compound & theory & remark & estimated optical gap E$_{opt}$ from Tauc extrapolation [eV] \\
\hline
SiO$_2$-SnO$_2$-CaO glass (molar ratio 59:34:7) & ML-r²SCAN with HSE06's shift & a learned potential made the glass; this method failed a lab check & 4.12 \\